Estimates, from a fitted model

# ML-estimated band gap [eV]; ML-estimated Debye characteristic temperature [K]; ML-estimated highest phonon frequency [meV]; ML-estimated shear modulus [gigapascals]; ML-estimated volume per atom [Å³]
Li3BaMnN3 1.05 431 102 45.6 12.67
CsO₈Se₃Y 4.59 238 108 15.8 17.41
BaCuI₄O₁₂ 2.43 235 107 18.1 16.02
Cd₀.₉₆₈Ag₀.₀₃₂Se [P6₃mc] 1.75 179 24.4 14.7 27.9
Cu2GeSe0.7S2.3 [Imm2] 1.48 300 48.4 29.4 19.22
Bi2.36As0.64Se2 0.35 163 22.6 19.9 28.2
SnI₀.₁₂Br₁.₈₈ 3.17 128 22.4 8.0 31.3
Li8TiS6 [R-3] 2.23 446 56.1 26.3 16.39
GaAs₀.₀₂P₀.₉₈ 2.23 442 46.5 55 20.4
KRu0.02Sb0.98S2O8 2.85 285 151 15.5 14.40
Ag₃S₀.₈O₀.₂I [Pm-3m] 1.06 133 43.3 11.3 22.9
Sb₀.₃Bi₀.₇SeI 1.35 131 24.9 11.2 31.9
Sr₀.₈Ba₁.₂TaBiO₆ 3.01 312 96.7 52 15.31
KCd4P2.97As0.03 [R-3m] 1.06 225 33.9 20.8 24.3
Gd₃Ca₆Sb₇ 0.54 232 25.7 28.8 30.2
HoBiAg₆S₁₂W₂ 1.46 176 55.7 14.7 22.1
BeAg2SnSe4 1.63 202 60.3 18.1 23.9
Ga₀.₁₇In₀.₈₃As₀.₇₆Sb₀.₂₄ 0.34 241 29.4 28.3 28.4
In0.7Fe0.3O6SbSr2 [P21/c] 3.01 447 93.1 65 13.08
LaTm₃S₅.₈₂Te₀.₁₈ 2.14 273 42.1 34.7 23.4
RbNb₀.₈₆Ta₀.₁₄O₃ 3.42 336 108 38.7 15.31
Mn₂.₆₂Cu₀.₃₈O₄ 1.63 470 84.1 52 10.56
Na₂TeBr₆ 2.29 141 26.4 6.7 32.0
ZnSn0.95Ge0.05P2 1.62 364 44.9 41.1 22.5
Cs2CdSe2 3.13 131 22.2 7.9 38.1
Br3CuRb 1.73 136 26.6 7.0 29.4
Fe₆Ca₁₂Li₃N₁₃ 1.16 444 95.8 45.2 15.00
MoO₈Br₂ 3.37 243 120 14.3 15.19
Sb₂Te₂.₇O₀.₃ 0.38 167 30.7 18.2 30.5
K3Mg3CO3F7 7.97 493 132 37.3 13.03
Ta₃Eu₄LiO₁₂ 1.99 395 94.1 72 12.98
Eu₂SiTe₂S₂ 1.67 197 57.7 19.0 28.2